formula, symmetry, case, functional, remark, result
Na5IO6, R-3c, -, ML-r²SCAN, -, compressional wave velocity 5.4 km/s
MgP2, P43212, S at the P position, ML-r²SCAN with HSE06 band edges, further charges may be stable, (-1/0) level's depth below the conduction band minimum 0.6 eV
Ca3Hf2Sc3Rh2, P63/mmc, -, ML-r²SCAN, -, lowest of the three principal unscreened plasma energies 1.7 eV
RhSbSe, P213, "interstitial H, in the growth that favours it most", ML-r²SCAN with HSE06 band edges, further charges may be stable, ΔEf(q = +1) with the Fermi energy at the VBM 0.7 eV
KSnP, P63mc, -, ML-r²SCAN+rVV10, -, maximum phonon gap width Δω_max 80 cm⁻¹
Na8Sr21As14H8, P-3, -, ML-r²SCAN, -, R (below Eg) 0.19
Zr6NiSn2, P-62m, -, ML-r²SCAN, -, root mean square (RMS) electron velocity on the Fermi surface 3.4 ×10⁵ m/s
K2Tl4PbBr10, R3m, -, ML-r²SCAN+SOC, -, CB spin splitting 30 meV